Estimates from a network trained on simulations for materials that may not exist:

* K₂Fe(H₂P₂O₇)₂·2H₂O [P1̄, no. 2]: ML-r²SCAN+U elastic shear modulus 14.7 GPa
* TiMg2Rh [I4/mmm]: ML-r²SCAN elastic shear modulus 43.8 GPa